In place of calculations or measurements, all entries below give a machine-learned model's estimate of what the named method would yield. Some random noise has been added.

For the pairing energy for neutral defects (positive = bound) of a defect pair of substitutional W and an interstitial Li atom (W_{Ge}–Li_{i}) in α-Ge, ML-estimated HSE06 yields about 1.64 eV.
If ML-estimated r2SCAN+rVV10 is used for MgB-terminated MgB2 (10-14) (aluminium diboride structure) coated with Al (111), with a sheet density of 5.8e14 O atoms per cm² at the boundary (remark: this method has passed no lab check, and failed one on pairs that react), the resulting interfacial work of separation (both surfaces relaxed, impurity retained by the one that binds it more strongly) is about 1.8 J m⁻².
The ML-estimated HSE06 value of the binding energy for neutral defects (positive if bound) for the V_{Sn}–Nb_{Sn} pair in α-SnO is 1.32 eV.
The ML-estimated r²SCAN prediction for the relaxed work of separation (impurity left on the energetically preferred surface) of Bi (0001) on Pd2Si (10-11) (Fe2P structure) with 7.0e14 atoms/cm² of Zr between them (remark: not checked against measurements) is about 1.7 J m⁻².
The ML-estimated HSE06 value of the association energy (positive = bound) for neutral pair from neutral constituents for a Zn–Hf defect pair (Zn_Ge–Hf_i) in diamond-cubic germanium is 2.1 eV.
At the ML-estimated HSE06 level, the E_bind for neutral pair from neutral constituents (positive if bound) for a complex of a Li atom occupying a Si lattice site and a Ni interstitial defect in zinc-blende SiGe (F-43m, #216, alloy in an ordered configuration) is 2.0 eV.
With the ML-estimated HSE06 functional, the association energy (positive if bound) for neutral pair from neutral constituents for Cr on Si's site next to Sb on Si's site in diamond cubic Si (Fd-3m) works out to about 1.80 eV.
